crystal	space group	method	result
Ba₂GaO₃	P2₁/c, No. 14	ML-HSE06	optical permittivity ε_opt 3.9
AlWN₃	Ama2, No. 40	ML-r2SCAN	average electron effective mass 0.6 m0